# Values estimated by a neural network for materials that may not exist

| formula | space group | functional | predicted change in band gap per unit volumetric strain [eV] |
|---|---|---|---|
| MgMoN₂ | P6₃mc | ML-r2SCAN | -1.9 |